## Cs₃CaPa₃As₇P (#15)
ML-G0W0 with spin-orbit coupling results
predicted band gap: 1.33 eV

## La₂CF (#166)
ML-HSE06 results
predicted band gap: 0.00 eV

## HgSbO3 (P41212)
ML-HSE06 results
predicted band gap: 2.68 eV

## Sr₃Mg₃Ga₈O₁₈ (#131)
ML-DD-RSH-CAM with spin-orbit coupling results
predicted band gap: 6.55 eV

## AgRh₅O₈ (#216)
ML-HSE06 results
predicted band gap: 1.47 eV

## C₈H₁₆O₄ (#79)
ML-HSE06 results
predicted band gap: 7.48 eV

## La₄Zn₃Sb₈ (#121)
ML-HSE06 results
predicted band gap: 0.00 eV

## DyGaWO6 (Pna21)
ML-HSE06 results
remark: 4f levels left out
predicted band gap: 4.74 eV

## HSbO3 (Fd-3m)
ML-GW (G0W0 from HSE06) results
predicted band gap: 5.32 eV

## Rb₂CeLi₂S₄ (#12)
ML-HSE06 results
predicted band gap: 2.31 eV

## BaB₂Si₃S₁₀ (#124)
ML-HSE06 results
predicted band gap: 3.72 eV

## K₈PAtSO₉ (#11)
ML-HSE06 results
predicted band gap: 3.45 eV